Surrogate-model predictions

rhombohedral lithium metatantalate (space group R3c), Wᵢ migration, 2+ charge state by estimated HSE06 => migration barrier 2.06 eV
HfZrO4 (space group Pc), Zr on O's site next to interstitial Cr, an ordered alloy by ML-predicted HSE06 => binding energy E_b (Zr_{O}²⁺ + Crᵢ¹⁺ ⇌ (Zr_{O}–Crᵢ)³⁺, energy released on pairing) 1.02 eV
zinc-blende gallium monoarsenide (space group F4̄3m), defect pair of zinc replacing gallium and an interstitial chlorine atom by surrogate HSE06 (remark: shallow levels aren't counted) => (0/1-) defect level above the top of the valence band 1.08 eV
zinc-blende ZnSe (space group F-43m), C on Se's site next to Ca on Zn's site by ML-estimated HSE06 => binding energy E_b (C_{Se}¹⁻ + Ca_{Zn}⁰ ⇌ (C_{Se}–Ca_{Zn})¹⁻, energy released on pairing) 0.49 eV
WC-type tantalum(III) nitride (space group P6̄m2), vacancy-mediated manganese diffusion on the nitrogen sublattice by estimated r2SCAN => migration barrier 4.63 eV
beta-gallium sesquioxide (space group C2/m), defect pair of chlorine replacing oxygen and sodium replacing gallium by ML-predicted HSE06 (remark: shallow levels aren't counted) => (0/1-) defect level below the bottom of the conduction band 3.1 eV
GeO2 (space group P3121), Mn migration by the interstitial mechanism, α-quartz, charge +3 by ML-HSE06 => migration barrier 0.41 eV
sapphire (aluminum(III) oxide), defect pair of chlorine replacing oxygen and niobium replacing aluminum by surrogate HSE06 => binding energy E_b (Cl_{O}¹⁺ + Nb_{Al}²⁻ ⇌ (Cl_{O}–Nb_{Al})¹⁻, energy released on pairing) 1.9 eV